Compound	Theory	Remark	Schottky barrier to the conduction band [eV]
Zn–H-terminated diamond (111) interface	ML-r2SCAN with HSE06 band edges	this method failed a lab check	4.85
MoNi3–AlP (110) interface	ML-r2SCAN with HSE06 band edges	this method failed a lab check	0.74
Ta2C–Si (111) interface, with segregated Se	ML-r2SCAN with HSE06 band edges	this method failed a lab check	0.32
Zn–F-terminated diamond (100) interface	ML-r2SCAN with HSE06 band edges	this method failed a lab check	1.28
V3B2–Cd2SeTe (001) interface	ML-r2SCAN with HSE06 band edges	this method failed a lab check	-0.06
TiC–Ge (110) interface	ML-r2SCAN with HSE06 band edges	this method failed a lab check	0.46
ZrRu–InAs (100) interface	ML-r2SCAN with HSE06 band edges	this method failed a lab check	-0.48
Ir2Si–GaN (0001) interface	ML-r2SCAN with HSE06 band edges	this method failed a lab check	1.23